Surrogate-model predictions

[ML-r2SCAN+rVV10] MoC(10-10) with a FeB(210) overlayer: interface separation energy = 4.39 J m-2
[ML-r2SCAN+rVV10] Rb2PtS2(011) with a NiSi(111) overlayer (remark: this method failed a lab check: work of separation): interface separation energy = 0.97 J m-2
[ML-r2SCAN+rVV10] IrO2(101)/RuAl(110) interface (remark: this method has passed no lab check, and failed one on pairs that react): work of interfacial separation per unit area = 3.66 J m-2
[ML-r2SCAN+rVV10] CaBr2(100) with a La2BiO2(101) overlayer (remark: this method failed a lab check: work of separation): interface separation energy = 0.64 J m-2
[ML-r2SCAN+rVV10] Ba2OTe(001) with an Al(111) overlayer (remark: this method failed a lab check: work of separation): interface separation energy = 0.5 J m-2
[ML-r2SCAN+rVV10] NbGa3(001) with a PrPt2(110) overlayer: interface separation energy = 3.09 J m-2
[ML-r2SCAN+rVV10] TbTe(100) with a TiB(001) overlayer: interface separation energy = 2.01 J m-2
[ML-r2SCAN+rVV10] TiC(100) with a CoPt(101) overlayer: interface separation energy = 2.68 J m-2
[ML-r2SCAN+rVV10] MgB9N(01-15) with a TaO2(100) overlayer (remark: this method failed a lab check: work of separation): interface separation energy = 1.61 J m-2
[ML-r2SCAN+rVV10] Bi4O7(010) with an Er2O2Se(0001) overlayer: interface separation energy = 0.75 J m-2
[ML-r2SCAN+rVV10] AlF3(10-14) with a Ti3InN(110) overlayer (remark: this method failed a lab check: work of separation): interface separation energy = 1.26 J m-2
[ML-r2SCAN+rVV10] AgCuS(110) with a Ru5Si3(010) overlayer (remark: this method failed a lab check: work of separation): interface separation energy = 2.46 J m-2